Estimated by a model fitted to DFT

crystal & theory & remark & W_sep [J/m^2] \\
\hline
fcc Au(100) deposited on cubic LaRu2(111) & ML-estimated r2SCAN+rVV10 & - & 2.77 \\
P4/nmm LiOH(001) on F-43m ZnS(100) & ML-estimated r2SCAN+rVV10 & - & 0.38 \\
tetragonal BaHI(001) deposited on tetragonal FeF2(110) & ML-estimated r2SCAN+rVV10 & - & 0.69 \\
fluorite-type NiSi2(111) deposited on orthorhombic BaSi2O5(100) & ML-estimated r2SCAN+rVV10 & this method failed a lab check: work of separation & 0.29 \\
Ti(0001) on a V-ended A15-type V3Si(111) substrate & ML-estimated r2SCAN+rVV10 & this method has passed no lab check, and failed one on pairs that react & 4.44 \\
P63/mmc AuSn(10-10) on Fm-3m ThSe(100) & ML-estimated r2SCAN+rVV10 & - & 1.4 \\
Pnma SrNbO3(010) on Pnma IrGe(011) & ML-estimated r2SCAN+rVV10 & - & 2.3 \\
cubic Mo3Ge(110) deposited on hexagonal YCu5(10-10) & ML-estimated r2SCAN+rVV10 & - & 3.68 \\
cubic Ir3Ge7(110) deposited on tetragonal V8N(100) & ML-estimated r2SCAN+rVV10 & - & 4.31 \\
monoclinic BiVO4(010) deposited on cubic Cs2SnCl6(111) & ML-estimated r2SCAN+rVV10 & - & 0.26 \\
tetragonal CoGa3(100) deposited on B2 TiRe(100) & ML-estimated r2SCAN+rVV10 & - & 4.28 \\
cubic Ir(100) deposited on L12 Ni3Si(110) & ML-estimated r2SCAN+rVV10 & - & 4.99 \\
fcc Ac(111) deposited on hexagonal Ti2GaC(0001) & ML-estimated r2SCAN+rVV10 & - & 2.56 \\
Pm-3m YAg(100) on R-3 CrGeTe3(0001) & ML-estimated r2SCAN+rVV10 & this method failed a lab check: work of separation & 1.93 \\
cubic GaN(110) deposited on rhombohedral Ga2O3(0001) & ML-estimated r2SCAN+rVV10 & - & 1.83 \\
tetragonal Zr5Te4(100) deposited on cubic TiRu(110) & ML-estimated r2SCAN+rVV10 & - & 1.91 \\
orthorhombic Bi2GeO5(100) deposited on tetragonal ZrO2(100) & ML-estimated r2SCAN+rVV10 & - & 1.8 \\
rhombohedral B6As(01-12) deposited on rhombohedral AgScO2(0001) & ML-estimated r2SCAN+rVV10 & - & 1.72 \\
orthorhombic ScAlO3(100) deposited on sillenite Bi12SiO20(110) & ML-estimated r2SCAN+rVV10 & - & 1.24 \\
P-3m1 Co2AlSi2(11-20) on F-43m YPtSb(100) & ML-estimated r2SCAN+rVV10 & this method failed a lab check: work of separation & 2.04 \\
tetragonal WSi2(001) deposited on rutile IrO2(101) & ML-estimated r2SCAN+rVV10 & - & 3.86 \\
AuCu3-type TmIn3(110) deposited on tetragonal ZnF2(100) & ML-estimated r2SCAN+rVV10 & this method failed a lab check: work of separation & 1.63 \\
rhombohedral Ti5Al2C3(0001) deposited on rhombohedral Y2C(0001) & ML-estimated r2SCAN+rVV10 & - & 2.65 \\
orthorhombic Cr3C2(001) deposited on cubic InAs(100) & ML-estimated r2SCAN+rVV10 & this method failed a lab check: work of separation & 2.77 \\